a-Al₀.₅₆Mg₀.₃₅Ti₀.₀₉O₁.₃₇ was studied in an ML model of a learned potential, where its density equals 2.98 g/cm³.
a-Zn₀.₇₁In₀.₁₇Ge₀.₁₂O₁.₂₀₅ was studied in ML-r²SCAN with HSE06's shift (remark: a learned potential made the glass; this method failed a lab check), where its estimated Tauc gap equals 2.28 eV.
La₄SnTe₃ (P2/c, no. 13) was studied in ML-DFT-r2SCAN, where its resistivity at 300 K equals 30.3 μΩ cm.
Sr5CaScNiPd2 (I-4) was studied in ML-DFT-r2SCAN, where its resistivity at 300 K equals 50 μΩ cm.